Estimates, from a fitted model

# ML-estimated refractive index; ML-estimated Debye temperature θ_D [K]; ML-estimated compression modulus [GPa]; ML-estimated band gap [electron volts]
K2MgSiO4 = 1.6 454 64 6.09
KInO2 = 1.9 415 98 3.81
LiGdF3 = 1.6 360 71 2.62
RbBrCl2 = 1.7 131 9.9 2.90
B2PbO5 = 2.0 489 141 3.12
SrSn2H2O4 = 2.1 252 26.4 2.96
LuScW2O9 = 2.1 362 133 3.92
CdSrBaF6 = 1.5 296 60 7.24
Zn0.9564Hg0.0296Sb0.259Te0.755 = 3.1 228 50 1.43
LiMnBF6 = 1.3 370 40.5 7.02
SnH4NF3 = 1.6 266 18.3 4.93
Eu2S3 = 2.8 264 81 1.69
Mg(SN)2 = 2.1 374 32.9 3.03
GaAs2H15O14 = 1.5 368 27.1 5.47
Li3Fe4Na3Si2F24 = 1.4 419 50.0 3.82
NiBr1.8Cl0.2 = 2.1 171 20.6 2.72
K1.9Cs0.1PtCl6 = 1.8 163 15.2 2.11
Zn0.8Cu0.2CrFeS4 (Fd-3m, cubic) = 3.2 361 82 0.95
EuBr2 = 1.8 162 28.8 3.53
Cs2Ca2(CrO4)3 = 1.8 268 28.3 2.47
Sr2TbTaO6 = 2.0 425 144 4.47
Pb0.53Cd0.47F2 = 1.7 249 72 5.79
Na6S1.4Se0.6ClO8F = 1.5 360 39.8 5.86
K0.15Rb1.85GeSe3 = 2.1 148 15.7 2.19
Nd2Mn2S3O10 = 1.8 365 69 4.38
Tl3FeBi2Se6 = 3.9 138 32.8 0.56
Sr0.85Zn0.15Br2H4O2 = 1.7 229 23.7 5.74
H2Li2Mo0.4O5S0.6 = 1.6 381 26.4 4.43
LiZn2BO3F2 = 1.6 396 62 5.41
Sb1.6P0.4O3 = 2.0 260 28.6 3.74
P2H8TeBr6 = 2.0 144 9.1 2.74
Rb3P5O14 = 1.5 330 30.0 7.20